Machine-learning estimates, not calculations

* NaCl-type TbTe (100) deposited on tetragonal ZnGa2Te4 (100): surrogate r2SCAN+rVV10 (remark: this method failed a lab check: work of separation) work of separation per unit area 0.67 J m⁻²